README: all listed values are machine-learned estimates of what the stated method would give and should not be cited as calculations or measurements. Some random noise has been added.

Turning to Y(0001) on ZrO₂(001) (tetragonal zirconia type) with 10.6 atoms of hydrogen per square nanometre where the two meet (remark: this method failed a lab check: a work of adhesion's change between two substrates), the estimated r²SCAN+rVV10 separation energy per unit area (after relaxation, impurity kept on the side that minimizes the energy) amounts to 2.03 J m-2.
Estimated DFT (r2SCAN) puts the relaxed work of separation (impurity left on the energetically preferred surface) for the interface between Co(0001) and X2 oxyorthosilicate-structured Y₂SiO₅(1̄11) containing 6.6e14 boron atoms per square centimetre (remark: not checked against measurements) at 1.9 J m-2.
Estimated hybrid DFT (HSE06) predicts the binding energy of the complex (> 0 is attractive) for neutral pair from neutral constituents for Nb at a substitutional site paired with F at a substitutional site (Nb_Ge–F_Ge) in diamond-cubic germanium (Fd-3m, No. 227) to be 2.02 eV.
The estimated DFT (r2SCAN) number for the interface segregation energy (lowest-energy interface site minus semiconductor bulk site) of CaAl₂ (relaxed from COD 1010450) on Si(111) with gallium on the Si sublattice at the interface (remark: an idealized interface) is -0.9 eV.
Estimated DFT (r2SCAN) predicts the segregation energy (final minus initial energy as the dopant leaves the semiconductor interior for the best interface site) for the aluminum interstitial where ScIn₃ (relaxed from COD 1539387) meets SiGe(100) (remark: an idealized interface) to be -2.6 eV.
The relaxed work of separation (impurity left on the energetically preferred surface) obtained with estimated r²SCAN+rVV10 for the Ag(111)/β-YF3-structured YF₃(111) boundary decorated with chlorine at a coverage of 0.62 ML (remark: this method failed a lab check: a work of adhesion's change between two substrates) is 0.2 J m-2.
The estimated r²SCAN+rVV10 data give the relaxed work of separation for Pd(111) on A-type sesquioxide-structured La₂O₃(0001) with boron at 0.56 monolayer coverage where the two meet (remark: this method failed a lab check: a work of adhesion's change between two substrates) as about 1.7 J m-2.
The table lists the estimated DFT (r2SCAN) dopant segregation energy (best interface site relative to the semiconductor interior, negative if the interface is preferred) for an interface between Rh₂Sn (relaxed from COD 1522864) and Si(111) containing substitutional carbon (remark: an idealized interface) as about -0.3 eV.
At the estimated hybrid DFT (HSE06) level, the pairing energy for neutral defects (positive = bound) for substitutional hydrogen complexed with molybdenum in an interstitial position (H_Ge–Mo_i) in germanium is 2.07 eV.
This section concerns an overlayer of Ag(001) on rock salt-structured VC(001) with a sheet density of 1.2e15 boron atoms per cm² at the buried interface (remark: this method has passed no lab check, and failed one on pairs that react), whose relaxed work of adhesion in estimated r²SCAN+rVV10 is 2.2 J m-2.
The estimated hybrid DFT (HSE06) functional places the total binding energy for the BiC3V complex in diamond-cubic Ge (Fd-3m) (remark: all defects neutral) at 2.6 eV.
